At the ML-PBEsol level, Gd$_{3}$Mg$_{3}$Ta$_{2}$Ti$_{2}$Pd (No. 215) shows a modulus of rigidity (G) of 30.7 GPa.
At the ML-r2SCAN level, glassy Si$_{0.93}$Hf$_{0.07}$O$_{x}$ (remark: a learned potential made the glass) shows an ε$_{s}$ of 4.23.
At the ML-r2SCAN level, LaTi on amorphous HfO2 (remark: a learned potential made the glass) shows an unrelaxed W$_{sep}$ of 3.21 J m⁻².
At the ML-r2SCAN level, a BaPt$_{2}$O$_{3}$(101) slab (No. 92) (from the bulk band edges) shows an E$_{vac}$ − E$_{VBM}$ of 3.87 eV.
At the ML-r2SCAN level, a Pd$_{7}$Sb(110) slab (No. 225) shows a work function of 4.69 eV.
According to ML-r2SCAN, Ti$_{2}$Co$_{2}$Bi$_{2}$Pd$_{5}$Pt$_{2}$ (No. 216) has a predicted band-gap energy of 0.00 eV.
At the ML-HSE06 + SOC level, In0.9375Al0.0625As0.125P0.875/In0.75Ga0.25As on InP(110) (remark: this method failed a lab check) shows a conduction-band offset (In$_{0.75}$Ga$_{0.25}$As minus In$_{0.9375}$Al$_{0.0625}$As$_{0.125}$P$_{0.875}$) of -0.39 eV.
At the ML-HSE06 level, C$_{8}$H$_{15}$ClN$_{4}$O$_{3}$ (No. 4) shows a high-frequency dielectric constant of 2.56.
According to ML-r2SCAN+rVV10, Sn$_{4}$As$_{2}$Te (No. 166) has a modulus of rigidity (G) of 30.6 GPa.
According to ML-HSE06, terbium substituting for strontium (Tb$_{\mathrm{Sr}}$) in Sr$_{2}$ScGaS$_{5}$ (No. 36) (remark: further charges may be stable; 4f levels left out) has a charge-state transition level (1+/0) referenced to the VBM of 2.83 eV.
According to ML-r2SCAN+rVV10 with HSE06 band edges, sulfur substituting for phosphorus (S$_{\mathrm{P}}$) in BaMg$_{2}$P$_{2}$ (No. 164) (in the growth that favours it most) (remark: further charges may be stable) has a defect formation energy at mid-gap of -0.18 eV.
At the ML-HSE06 level, the (11-1) surface of Mg2CoSiO5 (C2/m) (from the bulk band edges) shows an E$_{vac}$ − E$_{VBM}$ of 5.74 eV.
At the ML-r2SCAN level, melt-quenched amorphous Co$_{0.89}$Lu$_{0.06}$Ge$_{0.05}$ (remark: a learned potential made the glass; the modulus is about 15% above a fully relaxed glass's) shows a modulus of elasticity of 141 GPa.
According to ML-r2SCAN+rVV10, an AlGaAs$_{2}$(112) [zincblende (110)]/Na$_{2}$HgO$_{2}$(001) junction (remark: this method failed a lab check) has a work of interfacial separation of 0.22 J m⁻².
According to ML-r2SCAN+rVV10, BaAg$_{2}$GeSe$_{4}$ (No. 23) has a modulus of rigidity (G) of 16.0 GPa.
At the ML-PBE0 level, SrMnHf$_{7}$O$_{16}$ (No. 1) shows a high-frequency dielectric constant of 4.01.
At the ML-r2SCAN level, NaAl2Zn4CuO8 (I-42m) shows an isotope-pure κ$_{ph}$ at room temperature, averaged over directions (BTE, r2SCAN) of 5.4 W m⁻¹ K⁻¹.
According to ML-r2SCAN+rVV10 with HSE06 band edges, Re(0001) deposited on BeO(11$\bar{2}$0) (wurtzite structure) has an electron barrier height of 5.18 eV.
At the ML-r2SCAN level, a Hf$_{5}$Co$_{4}$Pd(100) slab (No. 123) shows a work function of 3.97 eV.
According to an ML model of a learned potential, glassy Te$_{0.48}$S$_{0.24}$Sb$_{0.2}$Si$_{0.08}$ has a mass density (ρ) of 4.83 g/cm3.
At the ML-r2SCAN level, CaMnPdGe2 (I-4m2) shows a formation energy of -0.65 eV atom⁻¹.
According to ML-r2SCAN, YAgS$_{2}$ (No. 109) has a compression modulus of 68 GPa.
According to ML-HSE06 + SOC, InAs/Cd0.875Mg0.125S0.8125Te0.1875 on InP(001) (remark: this method failed a lab check) has a valence-band offset (InAs minus Cd$_{0.875}$Mg$_{0.125}$S$_{0.8125}$Te$_{0.1875}$) of 0.99 eV.
At the ML-r2SCAN+U level, TlAg$_{23}$Al$_{7}$InF$_{48}$ (No. 1) shows a predicted band-gap energy of 1.56 eV.
According to ML-r2SCAN+rVV10, double-layer Nb (remark: this method failed a lab check) has an interlayer separation energy of 0.402 J m⁻².
According to ML-r2SCAN+rVV10 with HSE06 band edges, Ca(111) deposited on Y$_{2}$O$_{3}$(110) (bixbyite structure) has an electron barrier height of 1.09 eV.
At the ML-r2SCAN level, Pt8Si3B (Cm) shows a compression modulus of 215 GPa.
According to ML-HSE06 + SOC, Al0.5Ga0.5As0.625Sb0.375/In0.375Al0.375Ga0.25P on GaAs(001) (remark: this method failed a lab check) has a conduction-band offset (In$_{0.375}$Al$_{0.375}$Ga$_{0.25}$P minus Al$_{0.5}$Ga$_{0.5}$As$_{0.625}$Sb$_{0.375}$) of -0.18 eV.
At the ML-r2SCAN+rVV10 level, ordered NaIn$_{0.5}$Al$_{0.5}$S$_{2}$ (No. 82) shows a compression modulus of 36.9 GPa.
According to ML-LDA, a Sc$_{2}$W$_{3}$Re(10$\bar{1}$7) slab (No. 166) has a specific surface energy of 3.07 J m⁻².
According to ML-HSE06, SrHfSnS5 (P-1) has an ε$_{s}$ of 19.8.
At the ML-r2SCAN+rVV10 level, glassy Ta$_{0.34}$Ga$_{0.31}$Ge$_{0.2}$Se$_{0.15}$ (remark: a learned potential made the glass) shows a mass density (ρ) of 9.56 g/cm3.